Estimates, from a fitted model

# ML-estimated thermal conductivity [W/(cm K)]; ML-estimated Debye θ [K]; ML-estimated indentation hardness [HV]; ML-estimated bulk modulus [GPa]
BiAgNa<sub>2</sub>Br<sub>6</sub> 0.00287 135 56 20.2
Ta2ZnS6 0.0350 235 239 43.1
TaCoP0.75Hf0.25 0.076 394 1267 233
AgIn<sub>2</sub>RbSe<sub>4</sub> (I-42d) 0.0066 158 137 26.9
Bi<sub>2</sub>BaS<sub>4</sub> 0.0068 188 113 31.0
SrYS<sub>3</sub>PbF 0.0117 267 236 58
SmNaO<sub>2</sub> (R-3m) 0.0438 407 449 86
PIrS3 0.088 219 340 30.9